## SeO3 (P-1), (100) surface, from the bulk band edges
ML-HSE06 results
ionization energy: 10.53 eV

## Li4GdSbO6 (C2), (001) surface, from the bulk band edges
ML-HSE06 results
ionization energy: 5.83 eV

## Sr4OBr6 (10-10) (#186), from the bulk band edges
ML-r2SCAN+rVV10 results
ionization energy: 6.76 eV

## Nb2CuO6 (110) (#12), from the bulk band edges
ML-HSE06 results
ionization energy: 8.38 eV